Surrogate-model predictions

estimated r2SCAN+rVV10 run on ThCl₄(001) covered by TiO(201̄) (remark: this method failed a lab check: work of separation) finished: work of separation = 0.8 J/m²
estimated r2SCAN+rVV10 run on CaMg₂Sb₂(101̄1) covered by YbIn(111) (remark: this method failed a lab check: work of separation) finished: work of separation = 1 J/m²
estimated r2SCAN+rVV10 run on Ba(110)/Nb₂C(011̄2) (anti-CdI2 structure) stack (remark: this method has passed no lab check, and failed one on pairs that react) finished: work of separation = 1.6 J/m²
estimated r2SCAN+rVV10 run on hexagonal NbN(101̄0) covered by NbP(001) finished: work of separation = 3.9 J/m²
estimated r2SCAN+rVV10 run on VTc(111) covered by YMg(110) finished: work of separation = 3.3 J/m²
estimated r2SCAN+rVV10 run on Fm-3m La(100) on Fm-3m LiF(100) (remark: this method failed a lab check: work of separation) finished: work of separation = 0.3 J/m²
estimated r2SCAN+rVV10 run on InSe(0001) [P6̄m2] covered by NaErS₂(0001) finished: work of separation = 0.2 J/m²
estimated r2SCAN+rVV10 run on CaSe(100) covered by KErTe₂(101̄1) finished: work of separation = 0.3 J/m²
estimated r2SCAN+rVV10 run on Cu₃Au(100) covered by HoTl(100) finished: work of separation = 3.2 J/m²
estimated r2SCAN+rVV10 run on Y₂C(0001) covered by YPt₃(111) finished: work of separation = 3.5 J/m²
estimated r2SCAN+rVV10 run on ZnCO₃(101̄4) covered by Ag₂SiO₃(001) finished: work of separation = 0.8 J/m²
estimated r2SCAN+rVV10 run on hexagonal ZnS(101̄0) [4H polytype] covered by Ru₂Si(100) (remark: this method failed a lab check: work of separation) finished: work of separation = 2 J/m²
estimated r2SCAN+rVV10 run on NiB(110) covered by YB₂(101̄1) finished: work of separation = 3.2 J/m²
estimated r2SCAN+rVV10 run on Ca₂Sn(001) covered by Er(0001) (remark: this method failed a lab check: work of separation) finished: work of separation = 1.5 J/m²
estimated r2SCAN+rVV10 run on YPO₄(100) covered by WN(101̄0) (remark: this method failed a lab check: work of separation) finished: work of separation = 0.7 J/m²
estimated r2SCAN+rVV10 run on Li(100) covered by YZn(111) finished: work of separation = 1.6 J/m²
estimated r2SCAN+rVV10 run on LaCuOS(001) covered by tetragonal YSi₂(001) (remark: this method failed a lab check: work of separation) finished: work of separation = 2.3 J/m²
estimated r2SCAN+rVV10 run on Ba₂ZrO₄(001) covered by TaTe₄(100) (remark: this method failed a lab check: work of separation) finished: work of separation = 0.4 J/m²
estimated r2SCAN+rVV10 run on CaWO₄(112) covered by NbP(001) (remark: this method failed a lab check: work of separation) finished: work of separation = 1.6 J/m²
estimated r2SCAN+rVV10 run on BaZnOS(010) covered by ThN(111) (remark: this method failed a lab check: work of separation) finished: work of separation = 1 J/m²
estimated r2SCAN+rVV10 run on BaNb₄O₆(001) covered by Cs(100) finished: work of separation = 0.7 J/m²
estimated r2SCAN+rVV10 run on Rh(100) covered by TiAl₃(001) finished: work of separation = 6.4 J/m²
estimated r2SCAN+rVV10 run on Nb₂B₃(010) covered by LaNi₂(100) finished: work of separation = 3.4 J/m²
estimated r2SCAN+rVV10 run on HfTe₂(0001) covered by Ti₂N(111) finished: work of separation = 1.5 J/m²
estimated r2SCAN+rVV10 run on I4/mmm MoSi2(110) on Fm-3m Cu(111) finished: work of separation = 3.6 J/m²
estimated r2SCAN+rVV10 run on Ru(101̄0) covered by TiSi₂(010) [Fddd] finished: work of separation = 5.3 J/m²
estimated r2SCAN+rVV10 run on I41md NbAs(101) on Pm-3m CsPbBr3(110) (remark: this method failed a lab check: work of separation) finished: work of separation = 0.9 J/m²
estimated r2SCAN+rVV10 run on C2/c LaNbO4(22-1) on P-3m1 AgScSe2(10-10) finished: work of separation = 1.1 J/m²
estimated r2SCAN+rVV10 run on Cr₃C₂(001) covered by Cr(110) finished: work of separation = 5.1 J/m²
estimated r2SCAN+rVV10 run on Mo₃Al₂C(100) covered by TbZn(100) finished: work of separation = 4 J/m²
estimated r2SCAN+rVV10 run on V₂O₅(001) covered by Bi₄Se₃(0001) (remark: this method failed a lab check: work of separation) finished: work of separation = 0.5 J/m²
estimated r2SCAN+rVV10 run on Im-3m Nb(110) on Pnma ZrPtGe(100) finished: work of separation = 3.8 J/m²